Approximate values: calculated results with some random noise added.

What does approximate DFT (r2SCAN) give for the binding energy E_b ((B_N-O_N)′ from B_N′′ + O_N^•, positive if bound) of a B antisite on the N site next to an O dopant on a N site in h-BN (P6_3/mmc)? about 2.1 eV.
The conduction band offset E_c(top layer) − E_c(bottom layer) for monolayer MoSTe stacked on monolayer WSi2N4, according to approximate r2SCAN+rVV10 with HSE06 band edges, is about 0.1 eV.
We report the approximate hybrid DFT (HSE06) ε(3-/4-) − E_v for a Be dopant on an Al site next to an Al-site vacancy in AlN (remark: Be_Al–v_Al(-4) may not be converged; Be_Al–v_Al can rearrange into a lower defect) as about 4.1 eV.
Based on approximate hybrid DFT (HSE06), the metastable E_c − ε(3+/2+) for a C dopant on an O site next to the Li interstitial in alpha-quartz SiO2 (remark: the host may rearrange around C_O–Li_i(+3); C_O–Li_i(+3) may not be converged) is estimated at 6.35 eV.
In the case of Sn diffusing interstitially in zircon-type HfSiO4 (net charge +4), the upper limit on E_mig for 3D diffusion from approximate DFT (r2SCAN) is about 2.16 eV.
Within approximate hybrid DFT (HSE06), the metastable acceptor ionization energy (0/-) for a Li dopant on a Zn site next to an O-site vacancy in ZnO comes to 2.46 eV.
Approximate PBE0 predicts the ε(-/3-) − E_v for an O-site vacancy next to the H interstitial in wurtzite BeO (P6_3mc) to be 8.32 eV.
The approximate hybrid DFT (HSE06) data give the ε(0/2-) − E_v for a F dopant on an O site next to a F dopant on an O site in corundum (Al2O3) as about 7.82 eV.
Here the three-dimensional migration energy for Cl diffusing interstitially in Si (singly positive) (remark: The program warned of excitonic_instability at the lowest form or on the highest hop, so an electronic state may not be the lowest; At the highest saddle the closed shell isn't the lowest electronic state) is given by approximate hybrid DFT (HSE06) as about 2.1 eV.
For vacancy-assisted diffusion of substitutional Si on Ga sites in GaP (doubly negative), the energy of the highest saddle point for an impurity jump expected from approximate DFT (r2SCAN) is about 2.68 eV.
With approximate r2SCAN with HSE06 band edges, the p-type Schottky barrier height for SiGe (110) contacted by OsO2 (remark: this method failed its lab check) is 0.3 eV.
